Machine-learning estimates, not calculations

Formula & Method & Remark & Work of separation [J/m²] \\
\hline
Pbcm TlF(100) on Pmc21 AlGaN2(100) [wurtzite (11-20)] & estimated r2SCAN+rVV10 & - & 0.58 \\
Fd-3m YNi2(111) on Pm-3m Cu3Au(100) & estimated r2SCAN+rVV10 & - & 3.45 \\
Sr$_{2}$Ge(001) (Pnma) deposited on SrCaSn(001) (Pnma) & estimated r2SCAN+rVV10 & - & 1.36 \\
PdTe(10$\bar{1}$0) (P6$_{3}$/mmc) deposited on V$_{2}$GaC(10$\bar{1}$0) (P6$_{3}$/mmc) & estimated r2SCAN+rVV10 & - & 1.27 \\
PtSi(100) (Pnma) deposited on GeS(100) (Pnma) & estimated r2SCAN+rVV10 & this method failed a lab check: work of separation & 1.12 \\
RbLuS$_{2}$(10$\bar{1}$1) (R$\bar{3}$m) deposited on Sm$_{2}$O$_{2}$S(01$\bar{1}$1) (P$\bar{3}$m1) & estimated r2SCAN+rVV10 & - & 0.63 \\
TbZn(100) (Pm$\bar{3}$m) deposited on SrSiO$_{3}$(100) (C2/c) & estimated r2SCAN+rVV10 & this method failed a lab check: work of separation & 1.2 \\
SrHg(110) (Pm$\bar{3}$m) deposited on ZnGeAs$_{2}$(110) (I$\bar{4}$2d) & estimated r2SCAN+rVV10 & this method failed a lab check: work of separation & 1.62 \\
TlBiS$_{2}$(10$\bar{1}$4) (R$\bar{3}$m) deposited on ThSe$_{2}$(101) (Pnma) & estimated r2SCAN+rVV10 & - & 0.66 \\
Be(0001)/IrO$_{2}$(100) (rutile structure) & estimated r2SCAN+rVV10 & this method has passed no lab check, and failed one on pairs that react & 5.23 \\
W(110) on Ti-ended Ti2AlN(0001) (211 MAX structure) & estimated r2SCAN+rVV10 & this method has passed no lab check, and failed one on pairs that react & 6.2 \\
TaN(10$\bar{1}$1) (P$\bar{6}$2m) deposited on HfB$_{12}$(110) (Fm$\bar{3}$m) & estimated r2SCAN+rVV10 & - & 3.92 \\
Cu(111) on Ta2C(01−11) (anti-CdI2 structure) & estimated r2SCAN+rVV10 & this method has passed no lab check, and failed one on pairs that react & 3.34 \\
P42/mnm RuO2(100) on R-3m Ti8C5(01-12) & estimated r2SCAN+rVV10 & - & 4.88 \\
P63/mmc Tm(10-10) on P4/nmm ZrS(001) & estimated r2SCAN+rVV10 & - & 1.86 \\
Pm-3n Mo3Ge(100) on Pn-3m Ag2O(100) & estimated r2SCAN+rVV10 & this method failed a lab check: work of separation & 3.88 \\
P-3m1 MgBr2(0001) on R-3m RbNdO2(0001) & estimated r2SCAN+rVV10 & - & 0.2 \\
ZnSnAs$_{2}$(100) (I$\bar{4}$2d) deposited on AlGaAs$_{2}$(100) (P$\bar{4}$m2) [zincblende (110)] & estimated r2SCAN+rVV10 & - & 1.12 \\
R-3m PtCoO2(0001) on I-42d AgGaS2(103) & estimated r2SCAN+rVV10 & this method failed a lab check: work of separation & 3.39 \\
Ta$_{2}$C(0001) (P$\bar{3}$m1) deposited on Pd$_{4}$Se(100) (P$\bar{4}$2$_{1}$c) & estimated r2SCAN+rVV10 & - & 5.23 \\
Ba$_{2}$TiO$_{4}$(10$\bar{1}$) (P2$_{1}$/c) deposited on HoNiSb(110) (F$\bar{4}$3m) & estimated r2SCAN+rVV10 & - & 1.37 \\
NbP(001) (I4$_{1}$md) deposited on Ca$_{2}$SiO$_{4}$(100) (Pnma) & estimated r2SCAN+rVV10 & this method failed a lab check: work of separation & 1.47 \\
P63/mmc Ta2GaC(0001) on Fm-3m AcH2(111) & estimated r2SCAN+rVV10 & - & 2.33 \\
F-43m AlSb(110) on P63/mmc Na3As(0001) & estimated r2SCAN+rVV10 & - & 0.39 \\
Ta(110)/ReB$_{2}$(10$\bar{1}$0) (rhenium diboride structure) & estimated r2SCAN+rVV10 & this method has passed no lab check, and failed one on pairs that react & 5.98 \\
WS$_{2}$(0001) (P6$_{3}$/mmc) deposited on LaAlO$_{3}$(0001) (R$\bar{3}$c) & estimated r2SCAN+rVV10 & - & 0.37 \\
P-6m2 TaN(10-10) on Ccce AuSn4(010) & estimated r2SCAN+rVV10 & - & 0.9 \\
YIr$_{2}$(100) (Fd$\bar{3}$m) deposited on SrMoO$_{4}$(001) (I4$_{1}$/a) & estimated r2SCAN+rVV10 & this method failed a lab check: work of separation & 1.75 \\
YGa$_{2}$(11$\bar{2}$0) (P6/mmm) deposited on Pd(111) (Fm$\bar{3}$m) & estimated r2SCAN+rVV10 & - & 4.06 \\
SiTe$_{2}$(01$\bar{1}$1) (P$\bar{3}$m1) deposited on HfIr$_{3}$(100) (Pm$\bar{3}$m) & estimated r2SCAN+rVV10 & - & 4.09 \\
NbAu$_{2}$(11$\bar{2}$0) (P6/mmm) deposited on Ni$_{2}$Ge(100) (Pnma) & estimated r2SCAN+rVV10 & - & 3.05 \\
I41/amd Sn(100) on Immm Ti3B4(001) & estimated r2SCAN+rVV10 & - & 2.82 \\